Surrogate-model predictions

{"compound": "Tb(10-10) (P63/mmc) deposited on Pt2Si(101) (I4/mmm)", "method": "ML-estimated r2SCAN+rVV10", "work of separation per unit area [J/m^2]": 3.8}